Surrogate-model predictions

| formula | space group | case | method | remark | ε(-1/-3) above the valence band maximum [eV] |
|---|---|---|---|---|---|
| o-HfO2 | Pca21 | K_i defect with Mg occupying one Hf site as its nearest neighbour | ML-estimated HSE06 | shallow levels aren't counted | 6.06 |